| formula | method | remark | avg. bond length [Å] |
|---|---|---|---|
| As–Te–S glass (57 at.% As, 26 at.% Te and 17 at.% S) | ML-r2SCAN+rVV10 | a learned potential made the glass | 2.504 |